Machine-learning estimates, not calculations

Compound & Space group & Case & Method & Result \\
\hline
β-Si$_{3}$N$_{4}$ & #176 & interstitial Mn atom adjacent to a Na-for-Si substitution & ML-hybrid DFT (HSE06) & binding energy of the complex for (Na$_{\mathrm{Si}}$-Mn$_{\mathrm{i}}$)$^{3-}$ formed from Na$_{\mathrm{Si}}^{3-}$ + Mn$_{\mathrm{i}}^{0}$ (positive = bound) 0.77 eV \\
cubic Sc$_{2}$O$_{3}$ & #206 & interstitial C atom adjacent to a Sn-for-Sc substitution & ML-estimated hybrid DFT (HSE06) & binding energy of the complex for Fermi energy at mid-gap (positive = bound) 0.02 eV \\
2H-WS$_{2}$ & #194 & I-for-S substitution adjacent to a Ge-for-W substitution & ML-hybrid DFT (HSE06) & binding energy of the complex for Fermi energy at the conduction band edge (positive = bound) 1.17 eV \\
wurtzite AlN & P63mc & Te on N's site next to Ti on Al's site & surrogate hybrid DFT (HSE06) & binding energy of the complex for (Te$_{\mathrm{N}}$-Ti$_{\mathrm{Al}}$)$^{-}$ formed from Te$_{\mathrm{N}}^{0}$ + Ti$_{\mathrm{Al}}^{-}$ (positive = bound) 1.41 eV \\
monoclinic ZrO2 & P21/c & As on Zr's site next to Nb on Zr's site & ML-hybrid DFT (HSE06) & binding energy of the complex for Fermi level at the host's own trapped hole's level (positive = bound) 0.11 eV \\
zinc-blende GaAs & F-43m & Ga on As's site next to P on Ga's site & surrogate hybrid DFT (HSE06) & binding energy of the complex for neutral pair from neutral constituents (positive = bound) 2.77 eV \\
3C-SiC & F-43m & Ni on Si's site next to a vacancy of Si & ML-estimated hybrid DFT (HSE06) & binding energy of the complex for (Ni$_{\mathrm{Si}}$-V$_{\mathrm{Si}}$)$^{0}$ formed from Ni$_{\mathrm{Si}}^{0}$ + V$_{\mathrm{Si}}^{0}$ (positive = bound) 0.65 eV \\
fluorite CaF$_{2}$ & - & Mg-for-Ca substitution adjacent to a B-for-Ca substitution & ML-estimated hybrid DFT (HSE06) & binding energy of the complex for (B$_{\mathrm{Ca}}$-Mg$_{\mathrm{Ca}}$)$^{-}$ formed from B$_{\mathrm{Ca}}^{-}$ + Mg$_{\mathrm{Ca}}^{0}$ (positive = bound) 0.43 eV \\
alpha-Al$_{2}$O$_{3}$ & #167 & Y-for-Al substitution adjacent to a Li-for-Al substitution & estimated hybrid DFT (HSE06) & binding energy of the complex for (Li$_{\mathrm{Al}}$-Y$_{\mathrm{Al}}$)$^{2-}$ formed from Li$_{\mathrm{Al}}^{2-}$ + Y$_{\mathrm{Al}}^{0}$ (positive = bound) 0.24 eV \\
α-quartz SiO$_{2}$ & - & interstitial N atom adjacent to a Zr-for-Si substitution & surrogate hybrid DFT (HSE06) & binding energy of the complex for (Zr$_{\mathrm{Si}}$-N$_{\mathrm{i}}$)$^{+}$ formed from Zr$_{\mathrm{Si}}^{0}$ + N$_{\mathrm{i}}^{+}$ (positive = bound) 0.49 eV \\
monoclinic HfO$_{2}$ & - & interstitial N atom adjacent to a Ba-for-Hf substitution & ML-predicted hybrid DFT (HSE06) & binding energy of the complex for (Ba$_{\mathrm{Hf}}$-N$_{\mathrm{i}}$)$^{-}$ formed from Ba$_{\mathrm{Hf}}^{2-}$ + N$_{\mathrm{i}}^{+}$ (positive = bound) 1.45 eV \\
zinc-blende ZnSe & F-43m & S on Se's site next to interstitial H & ML-predicted hybrid DFT (HSE06) & binding energy of the complex for (S$_{\mathrm{Se}}$-H$_{\mathrm{i}}$)$^{-}$ formed from S$_{\mathrm{Se}}^{0}$ + H$_{\mathrm{i}}^{-}$ (positive = bound) 0.29 eV \\